None of the values below was calculated or measured; each is a machine-learned estimate of what the named method would yield. Some random noise has been added.

Question: For Ga on a host lattice site at the interface of Si(001) with an overlayer of Sc5Sn3 (relaxed from COD 8104090) (remark: an idealized interface), what is the segregation energy (negative when the best interface site is more stable than a site inside the semiconductor) in ML-predicted r2SCAN? Answer: -1.0 eV.
In the ML-predicted r2SCAN description of vanadium at an interstitial site at the interface of VN (rock salt) on Si(111) (remark: an idealized interface), the best-site segregation energy (interface minus semiconductor interior) is -2.0 eV.
[ML-predicted r2SCAN+rVV10] The interfacial work of separation (both surfaces relaxed, impurity retained by the one that binds it more strongly) for the Ag(111)/α-MoB-type MoB(112) junction incorporating S at an areal density of 12.1 nm^-2 (remark: this method has passed no lab check, and failed one on pairs that react) is 1.1 J/m2.
Here the binding energy (neutral pair relative to its separate neutral parts, positive if bound) for the nearest-neighbour configuration of a single Na atom replacing Al and B at an interstitial site in AlAs is given by ML-predicted HSE06 as 4.22 eV.
Next is the Bi(0001)/zircon-type ZrSiO4(101) interface after the addition of Mg at a coverage of 1.62 ML (remark: this method failed a lab check: a work of adhesion's change between two substrates), where ML-predicted r2SCAN+rVV10 puts the relaxed work of separation (cost per unit area of detaching the film, with the impurity on the more favourable face) at 1.2 J/m2.
For the binding energy (neutral pair relative to its separate neutral parts, positive if bound) of Al2O3 (R-3c) with the Sn_Al substitutional defect sitting right next to Cl at a site normally held by O, ML-predicted HSE06 yields 0.4 eV.
Modelling rutile TiO2 with an extra Li atom between lattice sites sitting right next to an interstitial C atom with ML-predicted HSE06, one finds that the defect binding energy (pair and separate parts all uncharged, positive means bound) is about 0.9 eV.
